Machine-learning estimates, not calculations

## ZnO, pair made of a vanadium interstitial and a substitutional sulfur impurity at the oxygen site
surrogate HSE06 results
remark: shallow levels aren't counted
triple donor level (3+/2+) above Ev: 1.23 eV